Estimates for ideal, clean interfaces

| Crystal | Method | Remark | Work of separation W_sep [J m⁻²] |
|---|---|---|---|
| film of cubic SrMg(100) on cubic LiBr(100) | ML-estimated r2SCAN+rVV10 | this method failed a lab check: work of separation | 0.4 |
| film of rhombohedral B6P(10-11) on orthorhombic LaInO3(001) | ML-estimated r2SCAN+rVV10 | - | 2.6 |
| film of cubic LaS(100) on hexagonal Pt2Si3(10-10) | ML-estimated r2SCAN+rVV10 | - | 1.7 |
| film of orthorhombic HfSi(210) on monoclinic Y2Si2O7(110) | ML-estimated r2SCAN+rVV10 | this method failed a lab check: work of separation | 1.1 |
| film of C40 TaGe2(10-11) on B2 HoMg(100) | ML-estimated r2SCAN+rVV10 | - | 3 |
| P-3m1 Ti2O(0001) on P4/nmm PbBrF(001) | ML-estimated r2SCAN+rVV10 | this method failed a lab check: work of separation | 1.6 |
| P213 FeSi(100) on Fm-3m MgO(100) | ML-estimated r2SCAN+rVV10 | - | 1.7 |
| P63/mmc Ta2GaC(0001) on C2/m As2Te3(100) | ML-estimated r2SCAN+rVV10 | this method failed a lab check: work of separation | 3.1 |